Estimates from a network trained on simulations for possibly hypothetical materials.

tetragonal C<sub>16</sub>H<sub>15</sub>FO<sub>4</sub> (space group P-4m2) | ML-r2SCAN+rVV10 | electron band mass 6.9 m₀
monoclinic Sr<sub>4</sub>ZrCr<sub>4</sub>O<sub>13</sub> (space group C2) | ML-r2SCAN+U | G-modulus 101 GPa
R-3m PdCoO2(01-15) on Pm-3m SrMnO3(111) | ML-r2SCAN+rVV10 with HSE06 band edges (remark: this method failed a lab check) | n-type SBH 0.39 eV
ThV2O6 (space group C2/m) | ML-r2SCAN+U | hole effective mass 5.0 m₀